Machine-learning estimates for known or invented materials (not simulated directly).

Y2RuIr3V4 [No. 115] | ML-r²SCAN | Im ε_inter at ħω = 1.5 eV 30.0
GaBr2 [Pnna] | ML-r2SCAN+rVV10 and r2SCAN | Fröhlich coupling constant α for electrons 5.1
ScBa5Cu2 [No. 55] | ML-r²SCAN | Im ε_inter at ħω = 3 eV 5.09
LaCo2N3 [No. 15] | ML-r2SCAN+rVV10 | E_coh 5.30 eV/atom